Predictions of a model fitted to DFT for materials that may not exist (not calculations):

| Formula | Theory | Density [g/cm³] |
|---|---|---|
| glassy Si–La–O–N (24 at.% Si, 13.5 at.% La, 50.6 at.% O and 11.9 at.% N) | an ML model of a learned potential | 4.12 |
| glassy Ga–Ti–O (33 at.% Ga, 5.8 at.% Ti and 61.2 at.% O) | an ML model of a learned potential | 4.32 |
| glassy AsSe (atomic ratio As:Se = 6:94) | an ML model of a learned potential | 4.07 |
| glassy Si–Ta–Sc–O (20.2 at.% Si, 9.6 at.% Ta, 2.2 at.% Sc and 67.9 at.% O) | an ML model of a learned potential | 3.74 |
| glassy Al–Y–Ta–O (17.7 at.% Al, 13.9 at.% Y, 6 at.% Ta and 62.4 at.% O) | an ML model of a learned potential | 4.95 |
| glassy GeSiSbS (atomic ratio Ge:Si:Sb:S = 26:6:30:38) | an ML model of a learned potential | 4.14 |
| glassy GeSiTeSe (atomic ratio Ge:Si:Te:Se = 19:7:60:14) | an ML model of a learned potential | 4.89 |
| amorphous Si61Al33Sr6 oxide | an ML model of a learned potential | 2.49 |
| glassy Te–Al–Ta–Ti–O–N (23.5 at.% Te, 10.6 at.% Al, 2.3 at.% Ta, 1.5 at.% Ti, 43.5 at.% O and 18.7 at.% N) | an ML model of a learned potential | 4.67 |
| glassy La–Al–O–N (28.6 at.% La, 14.8 at.% Al, 39.6 at.% O and 17 at.% N) | an ML model of a learned potential | 5.30 |
| melt-quenched amorphous Te42Si41Sb17 | an ML model of a learned potential | 4.52 |
| glassy GeAsTe (atomic ratio Ge:As:Te = 7:61:32) | an ML model of a learned potential | 5.05 |
| amorphous Y66Sb34 oxide | an ML model of a learned potential | 4.91 |
| glassy Si–Ta–La–O–N (13.5 at.% Si, 12.3 at.% Ta, 11.6 at.% La, 37.6 at.% O and 25 at.% N) | an ML model of a learned potential | 5.99 |
| amorphous Ge45Ga16Se39 | an ML model of a learned potential | 4.77 |
| glassy Si–Mg–Sc–O–N (23.5 at.% Si, 13.4 at.% Mg, 5 at.% Sc, 38.3 at.% O and 19.7 at.% N) | an ML model of a learned potential | 2.89 |
| glassy GaGeTe (atomic ratio Ga:Ge:Te = 18:20:62) | an ML model of a learned potential | 5.24 |
| amorphous Sb28Ge7Si9Se56 | an ML model of a learned potential | 4.60 |
| glassy Si–Mg–O–N (32.5 at.% Si, 2.8 at.% Mg, 58.2 at.% O and 6.5 at.% N) | an ML model of a learned potential | 2.35 |
| amorphous As28Ge4Se68 | an ML model of a learned potential | 4.18 |
| glassy Si–Sr–Ta–O–N (22.8 at.% Si, 12.4 at.% Sr, 3.5 at.% Ta, 50.2 at.% O and 11 at.% N) | an ML model of a learned potential | 3.76 |
| glassy SbSeS (atomic ratio Sb:Se:S = 20:19:61) | an ML model of a learned potential | 3.52 |
| amorphous La46Si37Ta17 oxynitride with 23% N | an ML model of a learned potential | 5.60 |
| glassy Al25.2Sc14.8O60 | an ML model of a learned potential | 3.31 |
| glassy BeSbTeSe (atomic ratio Be:Sb:Te:Se = 13:38:25:24) | an ML model of a learned potential | 5.31 |
| glassy Al–Mg–Ta–Si–O (15.5 at.% Al, 14.3 at.% Mg, 6 at.% Ta, 4 at.% Si and 60.3 at.% O) | an ML model of a learned potential | 3.97 |
| glassy Si–Sc–Y–Al–O (12.7 at.% Si, 10.1 at.% Sc, 9 at.% Y, 5.6 at.% Al and 62.5 at.% O) | an ML model of a learned potential | 3.56 |
| glassy Al–Si–Ti–O (22.6 at.% Al, 10.4 at.% Si, 4.1 at.% Ti and 62.9 at.% O) | an ML model of a learned potential | 2.75 |
| glassy Si–Al–O (20.1 at.% Si, 15.8 at.% Al and 64 at.% O) | an ML model of a learned potential | 2.42 |
| amorphous Ge11Se89 | an ML model of a learned potential | 4.01 |
| glassy Sr–Si–Al–Y–O (18.5 at.% Sr, 13.1 at.% Si, 6.2 at.% Al, 3.3 at.% Y and 58.9 at.% O) | an ML model of a learned potential | 3.73 |
| glassy GeSiSbTeSe (atomic ratio Ge:Si:Sb:Te:Se = 32:16:5:33:14) | an ML model of a learned potential | 4.68 |